Approximate values: calculated results with some random noise added.

We consider As- or P-site Bi at the In$_{0.5}$Ga$_{0.5}$P-on-GaAs(001) interface (incorporated dose: 1.56x10^14 at/cm2), for which the approximate HSE interfacial segregation energy relative to bulk In$_{0.5}$Ga$_{0.5}$P is -0.08 eV.
At the approximate r²SCAN level, the interfacial segregation energy relative to bulk In$_{0.25}$Ga$_{0.75}$As for substitutional Bi on the As site at the In$_{0.25}$Ga$_{0.75}$As/GaAs(001) interface (incorporated dose: 1.56x10^14 at/cm2) is -0.10 eV.
Approximate r²SCAN predicts the segregation energy from bulk Si for Be incorporated on Ge or Si sites at the boundary between the Si$_{0.5}$Ge$_{0.5}$ layer and the underlying Si(110) (incorporated dose: 1.19x10^14 at/cm2) (remark: the alloy is an ordered stand-in) to be about -0.56 eV.
This section concerns the Ge/Si(111) heterostructure with an interfacial Ge or Si atom replaced by Zn (incorporated dose: 1.95x10^14 at/cm2), whose segregation energy from bulk Ge in approximate HSE is about 0.16 eV.
In approximate r²SCAN, the segregation energy from bulk Si associated with F as an interstitial at the interface of Si on Si0.75Ge0.25(001) (0.83×10¹⁴ per cm²) (remark: the alloy is an ordered stand-in) is about 0.01 eV.
For substitutional Sb on the P site at the In$_{0.5}$Al$_{0.5}$P/In$_{0.5}$Ga$_{0.5}$P(001) interface (incorporated dose: 1.55x10^14 at/cm2), the approximate r²SCAN interfacial segregation energy relative to bulk In$_{0.5}$Al$_{0.5}$P is about -0.23 eV.
For interstitial H at the Si$_{0.75}$Ge$_{0.25}$/Si(110) interface (incorporated dose: 0.6x10^14 at/cm2) (remark: the alloy is an ordered stand-in), the approximate r²SCAN segregation energy from bulk Si is about 0.0 eV.
The interfacial segregation energy relative to bulk Si$_{0.5}$Ge$_{0.5}$ for Te incorporated on Ge or Si sites at the boundary between the Si$_{0.5}$Ge$_{0.5}$ layer and the underlying Si(001) (incorporated dose: 1.69x10^14 at/cm2) (remark: the alloy is an ordered stand-in), according to approximate r²SCAN, is about -0.12 eV.
Modelling C incorporated on Ge or Si sites at the boundary between the Si$_{0.75}$Ge$_{0.25}$ layer and the underlying Si(110) (incorporated dose: 0.6x10^14 at/cm2) (remark: the alloy is an ordered stand-in) with approximate r²SCAN, one finds that the interfacial segregation energy relative to bulk Si$_{0.75}$Ge$_{0.25}$ is -0.11 eV.
In the approximate HSE description of In in place of Ge or Si at the interface of Si on Si0.75Ge0.25(001) (1.66×10¹⁴ per cm²) (remark: the alloy is an ordered stand-in), the interfacial segregation energy relative to bulk Si$_{0.75}$Ge$_{0.25}$ is about 0.0 eV.
